Estimates, from a fitted model

For each compound: ML-estimated volume per atom [Å^3]; ML-estimated thermal conductivity k [W/(m K)]; ML-estimated Debye θ [kelvins]; ML-estimated formation enthalpy [eV/atom]; ML-estimated T_m [kelvins]
LiTa3N5 = 10.92 11 436 -1.20 2138
Ag2Bi (P4/nmm, #129) = 21.4 25 163 0.05 801
Ba2ScO3Zn0.2Fe0.8As = 18.08 2.3 307 -2.55 1798
NF9PbC5O2S = 14.08 0.8 190 -1.43 410
Rb2Pt = 34.7 1.2 128 -0.10 861
TaW6 = 16.07 120 365 -0.07 3375
HfZr = 22.8 24 238 -0.06 2086
Nb4MnO11 = 11.93 2.1 493 -2.82 1696
VOs2 = 14.01 23 387 -0.11 2448
HC5Se4Br5O = 22.5 1.3 139 0.04 426
Li3FeP2O8 = 10.49 3.8 588 -2.47 1170
RbGaI4 = 43.9 0.50 107 -1.01 632
Sr2GdSi2 = 28.6 2.1 271 -0.60 1646
GaLuO4 = 11.27 3.6 446 -2.59 1802
YH3TiSeO7 = 11.02 1.4 401 -2.08 950
SrGaTe = 30.7 1.7 216 -1.16 1366
LaMgBO4 = 11.44 3.8 498 -3.32 1798
Sr2Cu7As6O24 = 12.48 2.4 394 -1.52 1271
BaNa1.99Li0.01 = 47.5 13 127 -0.04 532
As4Ag2O11 (C2/m, #12) = 11.53 5.1 387 -1.19 1086
SrSnS0.03B1.97O6 = 11.81 5.4 484 -2.67 1804
K1.96Rb0.04SiF6 = 14.72 1.9 259 -3.41 757
Ba2CeIrO6 = 15.01 2.6 323 -2.70 2067
FeH10Br0.1N2Cl4.9O (Pnma, #62) = 12.53 1.4 285 -0.79 484